These calculated values have been blurred a little, so none is exact.

For the phosphorus impurity replacing the silicon atom at site 1 (surrounded by 4 Si) in atomic layer 4 of sample 3 of an amorphous Ni₀.₅₀(Si,Ge)0.50 contact to Si₀.₅Ge₀.₅, the approximate r2SCAN (VASP, unrelaxed, k points: 4) dopant segregation energy referenced to the bulk is -0.56 eV.
This section concerns Mn_Al, Mn_Ga or Mn_In at the In₀.₅Al₀.₅As/In₀.₅Ga₀.₅As(001) interface (sheet concentration of 1.44×10¹⁴ atoms/cm²), whose energy of segregation to the interface from within In₀.₅Ga₀.₅As in approximate DFT-HSE06 is about 0.02 eV.
Approximate DFT-HSE06 metastable (2+/1+) thermodynamic transition level below the conduction band edge for the vacancy–F complex (V_O–F_O) in quartz-type germanium oxide: about 3.90 eV.
Our approximate DFT-HSE06 estimate of the metastable (2-/3-) thermodynamic transition level below the conduction band edge for the vacancy–Si complex (V_Hf–Si_Hf) in hafnium dioxide (HfO₂) (Pca2₁) (remark: the host may rearrange around Si_Hf–v_Hf(-2)) is about 4.17 eV.
